Output of a DFT surrogate (not simulated directly):

With ML-r2SCAN meta-GGA, we obtain for Mn₂FeRuP₂ (#26) a Drude plasma frequency of 1.5 eV. Calculations on DyMgZr4 (Cmmm) with ML-r2SCAN meta-GGA yield a plasma energy ħω_p (r2SCAN) of 3.0 eV. Calculations on YMgPt (#63) with ML-r2SCAN meta-GGA yield a Drude plasma frequency of 4.3 eV. With ML-r2SCAN+rVV10, we obtain for CsCoUSe₃ (#63) a Drude plasma frequency of 1.0 eV. Calculations on Ti2CrIr (P4/mmm) with ML-r2SCAN meta-GGA yield a Drude plasma frequency of 4.2 eV. With ML-r2SCAN meta-GGA, we obtain for MnCd2Hf4 (R-3m) a Drude plasma frequency of 2.9 eV. Calculations on LuHf5VN8 (I4/mmm) with ML-r2SCAN meta-GGA yield a Drude plasma frequency of 3.5 eV. With ML-r2SCAN meta-GGA, we obtain for Ti₆VRh₅ (#65) a Drude plasma frequency of 3.4 eV. With ML-r2SCAN meta-GGA, we obtain for V₁₂IrGa₃ (#47) a Drude plasma frequency of 2.2 eV. Calculations on Zr₃SiC₂ (#194) with ML-r2SCAN meta-GGA yield a Drude plasma frequency of 4.5 eV. Calculations on Li4AlCo4Ni3Ge5 (Immm) with ML-r2SCAN meta-GGA yield a Drude plasma frequency of 3.4 eV. Calculations on LaY₂Ir (#62) with ML-r2SCAN meta-GGA yield a Drude plasma frequency of 1.8 eV.